Surrogate-model predictions

compound	method	remark	work of interfacial separation [J/m²]
Pm-3m ZrIr3(100) on I4/mmm NbPd3(001)	estimated r2SCAN+rVV10	-	7.45
film of P63/mmc Ti2AlN (10-10) on P63/mmc Hf (10-10)	estimated r2SCAN+rVV10	-	2.8
film of I4/mmm Ba2PbO4 (001) on I-42d AgInTe2 (001)	estimated r2SCAN+rVV10	-	0.52
film of Pm-3m TmTl (110) on Fm-3m LiI (110)	estimated r2SCAN+rVV10	this method failed a lab check: work of separation	0.63
film of P63/mmc Re (10-10) on P6/mmm NbAu2 (10-11)	estimated r2SCAN+rVV10	-	4.19
film of Pm-3m MgPd (110) on Pnma CaZrO3 (100)	estimated r2SCAN+rVV10	this method failed a lab check: work of separation	1.46
film of Fm-3m ThN (100) on Cmcm Nb2B3 (010)	estimated r2SCAN+rVV10	-	2.31
film of P63/mmc MnSb (10-10) on P4mm BaTiO3 (100)	estimated r2SCAN+rVV10	this method failed a lab check: work of separation	0.62